Machine-learning estimates, not calculations

When a pair made of Nb substituting for Hf and Cu at an interstitial site in m-hafnium(IV) oxide is calculated with ML-hybrid DFT (HSE06) (remark: shallow levels aren't counted), the charge-state transition level (0/−2) under the CBM is 0.56 eV.
When a pair made of Cl substituting for O and Na substituting for Y in cubic yttrium sesquioxide is calculated with ML-estimated hybrid DFT (HSE06) (remark: shallow levels aren't counted), the charge-state transition level (+3/+1) referenced to the VBM is 0.54 eV.